# Learned estimates of DFT results (not calculations)

CoGa3O6 [P21/m] by ML-DD-RSH-CAM with spin-orbit coupling → predicted band-gap energy 5.0 eV
SrCa₂Ge₁₂O₂₇ [I4̄] by ML-DD-r2SCANH with spin-orbit coupling → predicted band-gap energy 7.0 eV
Sn₅PoTe₄ [I4/m] by ML-HSE06 → predicted band-gap energy 0.1 eV
Ca₂MgMoO₆ [P4₂nm] by ML-HSE06 → predicted band-gap energy 3.5 eV
Cs₂BeTiO₄ [F4̄3m] by ML-G0W0 from HSE06 with spin-orbit coupling → predicted band-gap energy 7.2 eV
Y₃₅BiMo₆O₇₂ [P1] by ML-HSE06 → predicted band-gap energy 2.7 eV
BiGa2Se4 [P4/nnc] by ML-GW (G0W0 from r2SCAN) → predicted band-gap energy 3.0 eV
LiNa(HNO3)4(NO3)2 [P1] by ML-HSE06 → predicted band-gap energy 4.9 eV